These calculated values have been blurred a little, so none is exact

Calculations on a pair made of interstitial O and interstitial O (O_i–O_i) in m-hafnia with approximate HSE06 hybrid DFT yield a (+/2+) thermodynamic transition level above the valence band edge of 1.52 eV.